Approximate values: calculated results with some random noise added.

Our approximate HSE06 estimate of the binding energy (positive if they attract) (between neutral defects) for Hf on Zr's site next to Mg on Zr's site in monoclinic ZrO2 (P21/c) is -0.36 eV.
Entry for a Ga-on-As antisite defect adjacent to an As-on-Ga antisite defect (Ga_As–As_Ga) in GaAs: approximate HSE06 binding energy (positive if they attract) (between neutral defects) = about 2.46 eV.
When an O vacancy defect adjacent to an Al substitutional on Y (Vac_O–Al_Y) in cubic Y2O3 is treated with approximate HSE06, the binding energy (positive if they attract) (between neutral defects) is 0.37 eV.
The approximate HSE06 value of the binding energy (positive if they attract) (between neutral defects) for an Y substitutional on Hf adjacent to a N substitutional on O (Y_Hf–N_O) in zircon-type HfSiO4 is about 2.29 eV.
The approximate HSE06 prediction for the binding energy (positive if they attract) (between neutral defects) of N on O's site next to Si on Y's site in cubic Y2O3 (Ia-3) is 3.47 eV.
System: a Sc substitutional on Si adjacent to an As substitutional on Si (Sc_Si–As_Si) in 4H-SiC; functional: approximate HSE06; binding energy (positive if they attract) (between neutral defects): 2.89 eV.
Question: For a Hf vacancy defect adjacent to a Si substitutional on Hf (Vac_Hf–Si_Hf) in monoclinic HfO2 (remark: the host may rearrange around Si_Hf–v_Hf(0); Si_Hf–v_Hf can rearrange into a lower defect; the host may rearrange around v_Hf(0)), what is the binding energy (positive if they attract) (between neutral defects) in approximate HSE06? Answer: about 1.0 eV.
As for a Ga substitutional on Ge adjacent to an As substitutional on Ge (Ga_Ge–As_Ge) in rutile GeO2, the binding energy (positive if they attract) (between neutral defects) with approximate HSE06 comes out at 3.84 eV.
Q: What is the approximate HSE06 binding energy (positive if they attract) (between neutral defects) for a La substitutional on Zr adjacent to a F substitutional on O (La_Zr–F_O) in zircon-type ZrSiO4? A: 5.8 eV.
Within approximate HSE06, the binding energy (positive if they attract) (between neutral defects) for interstitial Ga adjacent to an Al substitutional on Ga (Ga_i–Al_Ga) in GaN (remark: the host may rearrange around Al_Ga–Ga_i(+1)) comes to -0.18 eV.
The short answer is that the approximate HSE06 binding energy (positive if they attract) (between neutral defects) for an O vacancy defect adjacent to an In substitutional on Ga (Vac_O–In_Ga) in monoclinic Ga2O3 is about 0.78 eV.
In the case of a Li substitutional on Zn adjacent to an Al substitutional on Zn (Li_Zn–Al_Zn) in ZnO (remark: a level of Li_Zn(0) may be missing; Li_Zn probably holds its hole too weakly here), the binding energy (positive if they attract) (between neutral defects) from approximate HSE06 is 2.7 eV.
Entry for a Zn substitutional on Ga adjacent to a Ti substitutional on Ga (Zn_Ga–Ti_Ga) in beta-Ga2O3 (C2/m): approximate HSE06 binding energy (positive if they attract) (between neutral defects) = 3.22 eV.
With the approximate HSE06 functional, the binding energy (positive if they attract) (between neutral defects) for a Mg substitutional on Al adjacent to a Mg substitutional on Al (Mg_Al–Mg_Al) in rhombohedral LaAlO3 (R-3c) (remark: the host may rearrange around Mg_Al–Mg_Al(0)) works out to about 0.60 eV.
The short answer is that the approximate HSE06 binding energy (positive if they attract) (between neutral defects) for H in an interstitial position adjacent to a F substitutional on O (H_i–F_O) in monoclinic InGaZnO4 (P2/m, ordered arrangement of the alloy atoms) is about -0.1 eV.
We report the approximate HSE06 binding energy (positive if they attract) (between neutral defects) for Cl on O's site next to Cl on O's site in alpha-Al2O3 (R-3c) as 2.16 eV.
Question: For H in an interstitial position adjacent to H in an interstitial position (H_i–H_i) in hafnon (HfSiO4), what is the binding energy (positive if they attract) (between neutral defects) in approximate HSE06? Answer: about 4.13 eV.
